Surrogate-model predictions

4H-SiC, Lu on C's site next to Sc on Si's site; estimated HSE06 (remark: shallow levels aren't counted); transition level above valence band (+3/+2) 0.09 eV